Estimated by a model fitted to DFT

estimated r2SCAN gives Ge diffusing interstitially in orthorhombic YF3 (space group Pnma, #62) (q=+2) a migration barrier of 1.48 eV.